# A fitted model's guesses for known or invented materials (not simulated directly)

We ran ML-r²SCAN with HSE06's shift on amorphous Zr–Pb–O (30.3 at.% Zr, 4.5 at.% Pb and 65.2 at.% O) (remark: a learned potential made the glass; this method failed a lab check) and found that its estimated Tauc gap is 4.36 eV. When Ca3In2Ga4Te12 (I-4) is calculated with ML-r²SCAN+rVV10, the hole effective mass mh* is 1.01 m_0.